LuRuO4 in P21/c, (001) surface, from the bulk band edges | ML-HSE06 | ionization potential 6.84 eV
YTaP2O8(100) surface in C2, from the bulk band edges | ML-r2SCAN+U | ionization potential 5.33 eV
BiRa2SbO6(130) surface in Cmc21, from the bulk band edges | ML-r²SCAN | ionization potential 4.15 eV
yttrium fluoride(0001) surface in P63/mmc, from the bulk band edges | ML-r²SCAN | ionization potential 9.67 eV
Sr4GeTe2(010) surface in Pbam, from the bulk band edges | ML-r2SCAN+rVV10 | ionization potential 2.97 eV
SrLa3Te6Pb2Au3S3(001) surface in P-1, from the bulk band edges | ML-r2SCAN+rVV10 | ionization potential 4.60 eV
Ra3TaP3O in P-1, (1-20) surface, from the bulk band edges | ML-r2SCAN+rVV10 | ionization potential 3.39 eV
CuSeO3F2(3-10) surface in P1, from the bulk band edges | ML-r²SCAN | ionization potential 7.95 eV
CrCsP2Se6S(100) surface in C2, from the bulk band edges | ML-r²SCAN | ionization potential 5.50 eV
NbVAg2Te4(110) surface in P-42m, from the bulk band edges | ML-HSE06 | ionization potential 4.55 eV
InSr2O3F(001) surface in P4/nmm, from the bulk band edges | ML-HSE06 | ionization potential 4.65 eV
Ag2SeS4 in P1, (001) surface, from the bulk band edges | ML-HSE06 | ionization potential 5.68 eV
Rb4Fe2O5 in C2/c, (100) surface, from the bulk band edges | ML-HSE06 | ionization potential 3.65 eV
Li3SbO4 in I-43m, (110) surface, from the bulk band edges | ML-HSE06 | ionization potential 7.50 eV
Zn5O4F2 in Ibam, (010) surface, from the bulk band edges | ML-r²SCAN | ionization potential 6.31 eV
Ru3Ga4Cr2O18(100) surface in P-1, from the bulk band edges | ML-HSE06 | ionization potential 7.66 eV